Approximate values from a learned model for known or invented materials:

With ML-r2SCAN+rVV10, we obtain for RuAl(110) on top of Pt₂Si(112) (ThH2 type) (remark: this method failed a lab check) a separation work of 3.75 J/m2.

With ML-r2SCAN+rVV10, we obtain for Ru(0001) on Ta2C(01−11) (anti-CdI2 structure) (remark: this method failed a lab check) a separation work of 4.83 J/m2.

Calculations on Pb(111) on YAlO3(010) (orthorhombic perovskite structure) with ML-r2SCAN+rVV10 (remark: this method failed a lab check) yield a separation work of 1.20 J/m2.

With ML-r2SCAN+rVV10, we obtain for Pb(111) on top of O-terminated PtCoO₂(0001) (delafossite type) (remark: this method failed a lab check) a separation work of 2.15 J/m2.

Calculations on AgMg(110) on Ti-ended Ti2SC(0001) (211 MAX structure) with ML-r2SCAN+rVV10 (remark: this method failed a lab check) yield a separation work of 3.03 J/m2.

With ML-r2SCAN+rVV10, we obtain for Pt(111) on top of Nb₂C(0001) (anti-CdI2 type) (remark: this method failed a lab check) a separation work of 5.93 J/m2.

With ML-r2SCAN+rVV10, we obtain for CuAu(101) on top of NbO(110) (niobium monoxide type) (remark: this method failed a lab check) a separation work of 2.58 J/m2.

Calculations on Os(0001) on top of YAlO₃(100) (orthorhombic perovskite type) with ML-r2SCAN+rVV10 (remark: this method failed a lab check) yield a separation work of 1.54 J/m2.

Calculations on Nb(110) on top of TaN(001) (rock salt structure) with ML-r2SCAN+rVV10 (remark: this method failed a lab check) yield a separation work of 3.50 J/m2.

With ML-r2SCAN+rVV10, we obtain for Fe(110) on CeO2(111) (fluorite structure) (remark: this method failed a lab check) a separation work of 2.23 J/m2.

With ML-r2SCAN+rVV10, we obtain for Fe(110) on top of RuB₂(210) (ruthenium diboride type) (remark: this method failed a lab check) a separation work of 4.14 J/m2.

Calculations on Pb(111) on top of Mo-terminated Mo₂B(001) (CuAl2 type) with ML-r2SCAN+rVV10 (remark: this method failed a lab check) yield a separation work of 2.60 J/m2.

Calculations on Pd(001) on top of GaPO₄(01−12) (berlinite type) with ML-r2SCAN+rVV10 (remark: this method failed a lab check) yield a separation work of 0.93 J/m2.

With ML-r2SCAN+rVV10, we obtain for Pd(001) on top of N-terminated TaN(10−12) (tungsten carbide structure) (remark: this method failed a lab check) a separation work of 2.46 J/m2.

Calculations on Ca(111) on CaMoO4(112) (scheelite structure) with ML-r2SCAN+rVV10 (remark: this method failed a lab check) yield a separation work of 1.97 J/m2.

Calculations on Ta(110) on PtCoO2(11−20) (delafossite structure) with ML-r2SCAN+rVV10 (remark: this method failed a lab check) yield a separation work of 4.52 J/m2.

With ML-r2SCAN+rVV10, we obtain for Pb(111) on Ta2C(01−11) (anti-CdI2 structure) (remark: this method failed a lab check) a separation work of 1.80 J/m2.

Calculations on Au(001) on top of Mo-terminated Mo₃Si(110) (A15 type) with ML-r2SCAN+rVV10 (remark: this method failed a lab check) yield a separation work of 3.55 J/m2.

Calculations on Ag(111) on Ta2C(0001) (anti-CdI2 structure) with ML-r2SCAN+rVV10 (remark: this method failed a lab check) yield a separation work of 3.32 J/m2.

With ML-r2SCAN+rVV10, we obtain for Cu(001) on top of TiO₂(110) (rutile structure) (remark: this method failed a lab check) a separation work of 1.36 J/m2.

With ML-r2SCAN+rVV10, we obtain for Pd(001) on NbO(110) (niobium monoxide structure) (remark: this method failed a lab check) a separation work of 3.66 J/m2.

With ML-r2SCAN+rVV10, we obtain for CuAu(101) on top of Ti₅Si₃(10−10) (Mn5Si3 type) (remark: this method failed a lab check) a separation work of 3.14 J/m2.

With ML-r2SCAN+rVV10, we obtain for Bi(0001) on top of BaF₂(111) (fluorite type) (remark: this method failed a lab check) a separation work of 0.21 J/m2.

Calculations on Al₃Sc(111) on top of Hf-terminated SrHfO₃(101) (orthorhombic perovskite type) with ML-r2SCAN+rVV10 (remark: this method failed a lab check) yield a separation work of 1.35 J/m2.